ML estimates for real and hypothetical materials (not calculations).

With ML-r2SCAN meta-GGA, we obtain for a ZrGe₂/ZnS(001) stack an interfacial energy σ of -0.24 J m⁻².

Calculations on a ZrGa₂/GaN(10-10) stack with ML-r2SCAN meta-GGA yield an interfacial energy σ of 1.10 J m⁻².